Task: estimate the ML-r2SCAN+rVV10 with HSE06 band edges result for cubic PrMg₂(100)/cubic BaSe(100) (remark: this method failed a lab check; 4f levels left out).
Answer: Schottky barrier to the conduction band 0.22 eV

Q: What does ML-r2SCAN+rVV10 with HSE06 band edges give for cubic YPt₂(110)/cubic BaZrO₃(100), fit 2 (remark: this method failed a lab check)?
A: The Schottky barrier to the conduction band is 0.87 eV.